ML estimates (not calculations).

NiAgGe (nickel silver germanide) in P4/nmm
functional: ML-DFT (r2SCAN)
elastic constant (C13): 100 GPa